CaO (100) (Fm-3m) on BaTiO3 (100) (Amm2), coincidence cell 4 by ML-r²SCAN+rVV10 with HSE06 band edges => valence-band offset (CaO minus BaTiO3) 0.32 eV
a-Sc0.64Si0.36O0.93N0.5 by ML-DFT (r2SCAN) (remark: a learned potential made the glass) => predicted bandgap energy with band tails included 3.06 eV
Cu2RuAl5 (C2/m, #12), (11-1) slab by ML-DFT (r2SCAN) => vacuum work function 4.23 eV
P42/mbc PdSe(110) on P42/mnm MgH2(110) by ML-r²SCAN+rVV10 with HSE06 band edges => valence-band offset (PdSe minus MgH2) 1.86 eV